compound, space group, case, theory, result
Mn3VCo4Sb2 (manganese vanadium cobalt antimonide), "I4/mmm, #139", (0 0 1)-oriented surface, ML-r²SCAN, ΔE_ads(CO) at the r²SCAN level -0.87 eV
Ba-Ni-In compound Ba2NiIn, "Cm, #8", (0 1 0)-oriented surface, "ML-BEEF-vdW, on RPBE's structures", adsorption energy ΔE_H calculated with the BEEF-vdW functional -0.53 eV